formula; symmetry; case; theory; result
TbScSn; P-62m; (20-21) surface; ML-r2SCAN; E_ads(F) from r2SCAN -3.5 eV
monoclinic YRhZn3(100) slab; P21/m, monoclinic; -; ML-RPBE; H adsorption energy (RPBE) -0.2 eV
orthorhombic GdRhGa2(001) slab; Cmcm, orthorhombic; -; ML-RPBE; H adsorption energy (RPBE) -0.3 eV
Eu3Hf3Sb4; P-6m2; (10-11) surface; ML-RPBE; E_ads of OH (RPBE) -2.1 eV
trigonal Hf3B2Te(10-14) slab; P-3m1, trigonal; -; ML-RPBE; Cl adsorption energy (RPBE) -2.1 eV
orthorhombic MnTeO3(001) slab; Pnma, orthorhombic; -; an ML model of the study of adsorption in HSE06 (starting from r2SCAN's structures); hydrogen adsorption energy calculated with the HSE06 hybrid functional 0.7 eV
CeCu2Sn3; Pbcm; (110) surface; an ML model of the study of adsorption in HSE06 (starting from r2SCAN's structures); energy of adsorption of CO from the Heyd–Scuseria–Ernzerhof (HSE06) functional -0.9 eV
orthorhombic SrSiN2(010) slab; Cmce, orthorhombic; -; ML-r2SCAN; E_ads(H) from r2SCAN 0.4 eV
orthorhombic CrMnAs2(010) slab; Pmn21, orthorhombic; -; ML-r2SCAN; ΔE_CO* (r2SCAN) -1.2 eV
orthorhombic Sc2Ir3(010) slab; Cmcm, orthorhombic; -; an ML model of the study of adsorption in HSE06 (starting from r2SCAN's structures); hydrogen adsorption energy calculated with the HSE06 hybrid functional -1.0 eV
orthorhombic In2WO3(211) slab; Pmmm, orthorhombic; -; ML-RPBE; H adsorption energy (RPBE) -0.2 eV
Co2Pd4Zn3; Cmce; (100) surface; an ML model of the study of adsorption in HSE06+D4 (starting from r2SCAN's structures); adsorption energy E_ads of CO calculated using HSE06 with the D4 dispersion correction -1.4 eV
monoclinic Ag5Te7(001) slab; C2/m, monoclinic; -; ML-RPBE; O adsorption energy (RPBE) 1.7 eV
monoclinic PtAg2Au6(10-1) slab; C2/m, monoclinic; -; an ML model of the study of adsorption in HSE06+D4 (starting from r2SCAN's structures); adsorption energy ΔE_S calculated with HSE06+D4 -0.9 eV
monoclinic LaPd2Al3(001) slab; C2/m, monoclinic; -; an ML model of the study of adsorption in HSE06+D4 (starting from r2SCAN's structures); adsorption energy ΔE_H calculated with HSE06+D4 -0.7 eV
CrPt5; Cmmm; (131) surface; ML-r2SCAN; E_ads(O) from r2SCAN 0.0 eV
tetragonal Nb2Al3(103) slab; I4/mmm, tetragonal; -; ML-r2SCAN; E_ads(Cl) from r2SCAN -2.1 eV
monoclinic K2Be5As4(11-1) slab; C2/m, monoclinic; -; an ML model of the study of adsorption in HSE06 (starting from r2SCAN's structures); hydrogen adsorption energy calculated with the HSE06 hybrid functional 0.7 eV
tetragonal ZnSiAs2(110) slab; I-42d, tetragonal; -; ML-RPBE; N adsorption energy (RPBE) 0.9 eV
monoclinic BeP2(011) slab; P21/c, monoclinic; -; an ML model of the study of adsorption in HSE06 (starting from r2SCAN's structures); oxygen adsorption energy calculated with the HSE06 hybrid functional -0.3 eV
hexagonal VAs(10-11) slab; P63/mmc, hexagonal; -; an ML model of the study of adsorption in HSE06+D4 (starting from r2SCAN's structures); adsorption energy ΔE_N calculated with HSE06+D4 -0.6 eV
orthorhombic Ta2C(011) slab; Pnma, orthorhombic; -; an ML model of the study of adsorption in HSE06+D4 (starting from r2SCAN's structures); adsorption energy ΔE_H calculated with HSE06+D4 -1.5 eV
orthorhombic HfNiRhPt(111) slab; Pmmm, orthorhombic; -; ML-RPBE; N adsorption energy (RPBE) -0.2 eV
MoAlSiH; Pnma; (001) surface; ML-RPBE; E_ads of CO (RPBE) -1.2 eV
monoclinic Co5Cu7(31-3) slab; Cm, monoclinic; -; ML-RPBE; H adsorption energy (RPBE) -0.3 eV
monoclinic Pr2Si3Ru3WN(51-2) slab; C2/m, monoclinic; -; ML-RPBE; H adsorption energy (RPBE) -0.7 eV
Li2ZnSiS4; I-4; (100) surface; an ML model of the study of adsorption in HSE06+D4 (starting from r2SCAN+rVV10's structures); adsorption energy ΔE_S calculated with HSE06+D4 0.0 eV
orthorhombic Li2Ba3Sn5(010) slab; Cmcm, orthorhombic; -; ML-r2SCAN; E_ads(H) from r2SCAN 0.0 eV
tetragonal MoZnAl(001) slab; I41/amd, tetragonal; -; ML-RPBE; O adsorption energy (RPBE) -0.7 eV
trigonal SnTa6V3Se6(0001) slab; P-31m, trigonal; -; ML-RPBE; H adsorption energy (RPBE) 0.1 eV
PdGe; P4/nmm; (110) surface; an ML model of the study of adsorption in HSE06 (starting from r2SCAN's structures); energy of adsorption of H2O from the Heyd–Scuseria–Ernzerhof (HSE06) functional -0.2 eV
GeC; F-43m; (110) surface; ML-RPBE; H adsorption energy (RPBE) -0.8 eV